Surrogate-model predictions

We ran ML-r2SCAN on N on interstitial sites carrying total charge +1 in LiTaO3 (rhombohedral) and found that its migration enthalpy is 1.24 eV.
We ran estimated HSE06 on vacancy-mediated Co diffusion in C in Fd-3m (diamond-cubic, on C's site, paired with a vacancy of C, charge -1) and found that its energy barrier for diffusion (excluding formation) is 7.26 eV.
When the 1NN complex of a single La atom replacing B with I on the N sublattice in h-BN in P63/mmc is calculated with ML-HSE06 (remark: shallow levels aren't counted), the thermodynamic charge transition level (+2/+1) from the valence band is 2.61 eV.
When a N interstitial beside a Ga atom occupying a Si site in 4H-SiC is calculated with ML-HSE06, the binding energy (positive if they attract) (Fermi level at the valence band's top) is 1.15 eV.
When mobile interstitial Re with charge +2 in Y3Al5O12 in Ia-3d (garnet) is calculated with surrogate HSE06, the energy barrier for diffusion (excluding formation) is 1.34 eV.
When a nearest-neighbor pair of P at a Te site and Mo replacing a Cd atom in zinc-blende CdTe is calculated with surrogate HSE06, the binding energy of the pair in charge state 0 is 0.54 eV.
When a nearest-neighbor pair of a Mn interstitial and P replacing a Ge atom in diamond-cubic Ge is calculated with ML-predicted HSE06 (remark: shallow levels aren't counted), the location of ε(+1/0) above the valence band edge is 0.61 eV.
We ran ML-estimated r2SCAN on migration of interstitial Pd in TiO2 in P42/mnm (rutile, charge +3) and found that its hopping barrier for long-range diffusion is 1.01 eV.
We ran estimated HSE06 on Cd on the Ga site next to Li in place of one Ga atom in zinc-blende GaP and found that its E_B (neutral) is 0.51 eV.
When Sn on Al's site next to interstitial Na in α-Al2O3 in R-3c is calculated with ML-HSE06, the binding energy (positive if they attract) (between neutral defects) is 3.15 eV.
When B on Ti's site next to a vacancy of Ti in tetragonal SrTiO3 is calculated with surrogate HSE06, the energy lowering upon pairing, B_Ti(-1) + v_Ti(-4) → B_Ti–v_Ti(-5) is 0.2 eV.
When a complex of lutetium in place of one tungsten atom and the tungsten vacancy in bulk 2H-WSe2 is calculated with ML-predicted HSE06 (remark: shallow levels aren't counted), the transition level for 0/-1 relative to the VBM is 0.59 eV.
We ran estimated HSE06 on N hopping via vacancies in AlAs in F-43m (zinc-blende, on As's site, paired with a vacancy of As, charge +1) and found that its migration barrier is 2.74 eV.
When the nearest-neighbour configuration of Cd on the Hf sublattice and substitutional Cd on the Hf site in monoclinic HfO2 is calculated with estimated HSE06, the energy released by the reaction Cd_Hf(0) + Cd_Hf(0) → Cd_Hf–Cd_Hf(0) is 0.87 eV.
We ran ML-predicted HSE06 on Ge on Zn moving with a neighbouring V_Zn in charge state 0 in ZnO (wurtzite) and found that its long-range migration barrier is 1.97 eV.
We ran surrogate HSE06 on Li at a site normally held by Sn and an interstitial Cu atom side by side in litharge-type SnO and found that its binding energy of the neutral pair is 1.3 eV.
We ran ML-HSE06 on the Cu interstitial with Si at a site normally held by O as its nearest neighbour in rutile GeO2 in P42/mnm and found that its binding energy (Fermi level at the conduction band's bottom) is 1.46 eV.
We ran ML-predicted HSE06 on the 1NN complex of N at a site normally held by O with W occupying one Si site in sinoite (Si2N2O) and found that its energy released by the reaction N_O(-1) + W_Si(+2) → N_O–W_Si(+1) is 3.12 eV.
We ran surrogate HSE06 on a complex of substitutional Sn on the Al sublattice and a missing Al atom in wurtzite AlN in P63mc and found that its binding energy of the complex formed via Sn_Al(+1) + v_Al(-2) → Sn_Al–v_Al(-1) is 1.41 eV.
When the Zn_B substitutional defect directly beside substitutional Sc on the B site in zinc-blende BAs is calculated with surrogate HSE06, the binding energy, neutral complex from neutral partners is 0.12 eV.
When Sc on the Mo sublattice and Sr substituting for Mo side by side in 2H-MoS2 in P63/mmc is calculated with ML-predicted HSE06 (remark: shallow levels aren't counted), the ε(-2/-3) above the valence band maximum is 1.42 eV.
When an extra Fe atom between lattice sites with the Ge-on-Zr substitution as its nearest neighbour in monoclinic ZrO2 in P21/c is calculated with ML-estimated HSE06, the binding energy for all-neutral constituents is 0.85 eV.
We ran ML-predicted HSE06 on Ca substituting for La paired with Ga at a La site in hexagonal La2O3 and found that its energy released by the reaction Ca_La(-1) + Ga_La(0) → Ca_La–Ga_La(-1) is 0.14 eV.
When the Au interstitial [-1] in GaN (wurtzite) is calculated with ML-estimated HSE06, the energy barrier for diffusion (excluding formation) is 0.91 eV.